# ML estimates for known or invented materials (not simulated directly)

We ran ML-DFT (r2SCAN) on Mn$_2$GaCo in R-3m (remark: probably metallic, and in good metals electrons carry most of the heat) and found that its lower limit of lattice thermal conductivity is 1.09 W m-1 K-1.

When BaMgZnGa$_2$ in Imm2 is calculated with ML-DFT (r2SCAN), the stiffness coefficient c$_{12}$ is 16 GPa.

We ran ML-DFT (r2SCAN) on LiRa2GaO4 in P21/m and found that its gap to the next-higher conduction band is 0.96 eV.

We ran ML-DFT (r2SCAN) on Li2YSbS4 in Imma and found that its mean atomic volume is 20.7 Å^3/atom.